Surrogate-model predictions

Calculations on P213 CoSi(110) on I4/mcm Ta2Ni(110) with ML-predicted r2SCAN+rVV10 yield a work of separation of 4.89 J m⁻². Calculations on BeTe(111)B [F-43m] grown on PbF2(111) [Fm-3m] with ML-predicted r2SCAN+rVV10 yield a work of separation of 0.69 J m⁻². Calculations on YSi(010) [Cmcm] grown on CoSn2(101) [I4/mcm] with ML-predicted r2SCAN+rVV10 yield a work of separation of 1.88 J m⁻². With ML-predicted r2SCAN+rVV10, we obtain for HoS(100) [Fm-3m] grown on Cu3TaSe4(110) [P-43m] (remark: this method failed a lab check: work of separation) a work of separation of 0.92 J m⁻². With ML-predicted r2SCAN+rVV10, we obtain for Ni(111) [Fm-3m] grown on HgIn(11-20) [R-3m] a work of separation of 2.47 J m⁻². Calculations on MgB7(011) [Imma] grown on CsAu(110) [Pm-3m] with ML-predicted r2SCAN+rVV10 yield a work of separation of 1.22 J m⁻². Calculations on P4/mmm NbRu(101) on Fd-3m LaPt2(111) with ML-predicted r2SCAN+rVV10 yield a work of separation of 3.22 J m⁻². Calculations on Nb5B6(010) [Cmmm] grown on Hf2S(10-12) [P6_3/mmc] with ML-predicted r2SCAN+rVV10 yield a work of separation of 4.66 J m⁻². Calculations on VB2(10-11) [P6/mmm] grown on Ti3AlN(110) [Pm-3m] with ML-predicted r2SCAN+rVV10 yield a work of separation of 4.52 J m⁻². Calculations on TaN(10-10) [P-6m2] grown on HfSiO4(110) [I4_1/amd] with ML-predicted r2SCAN+rVV10 (remark: this method failed a lab check: work of separation) yield a work of separation of 1 J m⁻². With ML-predicted r2SCAN+rVV10, we obtain for MoP2(010) [Cmc2_1] grown on BaCu4S3(010) [Cmcm] (remark: this method failed a lab check: work of separation) a work of separation of 0.57 J m⁻². Calculations on Co3O4(100) [Fd-3m] grown on SrHCl(001) [P4/nmm] with ML-predicted r2SCAN+rVV10 yield a work of separation of 1.11 J m⁻².